Surrogate-model predictions

| formula | space group | system | theory | remark | result |
|---|---|---|---|---|---|
| fluorite-type calcium fluoride | - | Te hopping between interstitial positions, doubly positive | ML-estimated r2SCAN | - | migration barrier 1.57 eV |
| 4H-SiC | P63mc | F on C's site next to In on C's site | ML-estimated HSE06 | - | binding energy (positive if they attract) (Fermi level at the conduction band's bottom) 1.67 eV |
| cubic Y2O3 | Ia-3 | P on Y's site next to interstitial O | surrogate HSE06 | - | binding energy (positive if they attract) (P_Y(+2) + O_i(0) → P_Y–O_i(+2)) 0.36 eV |
| cubic aluminum arsenide | - | P–Zn defect pair (PAl–ZnAl) | estimated HSE06 | shallow levels aren't counted | transition level below conduction band (0/-1) 0.51 eV |
| diamond cubic Si | Fd-3m | interstitial Fe next to interstitial O | estimated HSE06 | - | binding energy (positive if they attract) (Fe_i(+1) + O_i(0) → Fe_i–O_i(+1)) 0.44 eV |
| 3C-gallium(III) phosphide | - | Be–Ga defect pair (BeGa–GaP) | ML-predicted HSE06 | - | binding energy (positive if they attract) (Be_Ga(-1) + Ga_P(-1) → Be_Ga–Ga_P(-2)) -0.2 eV |
| diamond-cubic Ge | Fd-3m | N on Ge's site next to interstitial C | estimated HSE06 | - | binding energy (positive if they attract) (between neutral defects) 2.71 eV |
| cuprite copper(I) oxide | - | N–Cr defect pair (N_O–Cr_i) | estimated HSE06 | - | binding energy (positive if they attract) (between neutral defects) 1.92 eV |
| monoclinic hafnia | P2_1/c | In–C defect pair (In_Hf–C_i) | ML-estimated HSE06 | - | binding energy (positive if they attract) (In_Hf(-1) + C_i(+4) → In_Hf–C_i(+3)) 1.46 eV |
| wurtzite AlN | P63mc | Ga on Al's site next to Se on N's site | ML-estimated HSE06 | shallow levels aren't counted | transition level above valence band (+1/0) 5.12 eV |
| zinc-blende boron arsenide | - | Ru hopping between interstitial positions, net charge 0 | ML-estimated HSE06 | - | migration barrier 1.83 eV |
| hexagonal La2O3 | P-3m1 | C on La's site next to Si on La's site | ML-HSE06 | shallow levels aren't counted | transition level above valence band (0/-2) 3.99 eV |
| argutite (germania) | - | Ga–Na defect pair (GaGe–NaGe) | ML-estimated HSE06 | - | binding energy (positive if they attract) (Ga_Ge(-1) + Na_Ge(+1) → Ga_Ge–Na_Ge(0)) 0.74 eV |
| h-boron nitride | - | O–F defect pair (O_N–F_i) | ML-HSE06 | - | binding energy (positive if they attract) (O_N(+1) + F_i(-1) → O_N–F_i(0)) 2.54 eV |
| zinc-blende indium(III) phosphide | - | Fe–O defect pair (FeIn–OP) | ML-estimated HSE06 | - | binding energy (positive if they attract) (between neutral defects) 1.25 eV |
| GaAs | F-43m | F migration by the vacancy mechanism, zinc-blende, on As's site, paired with a vacancy of As, charge +3 | ML-r2SCAN | - | migration barrier 2.22 eV |